Machine-learning estimates, not calculations

ML-HSE06 run on m-HfO2, Te on O's site next to interstitial H finished: binding energy (positive if they attract) (Te_O(+6) + H_i(+1) → Te_O–H_i(+7)) = -0.95 eV
ML-estimated r2SCAN run on ZrO2 (P21/c), B migration by the vacancy mechanism, monoclinic, on Zr's site, paired with a vacancy of Zr, charge -5 finished: hopping barrier for long-range diffusion = 2.33 eV
estimated HSE06 run on 4H-SiC, Sc_Si-Sn_Si complex finished: binding energy with pair and constituents neutral = -0.05 eV
estimated r2SCAN run on Si (Fd-3m), migration of interstitial Ni, diamond-cubic, charge +1 finished: migration enthalpy = 0.14 eV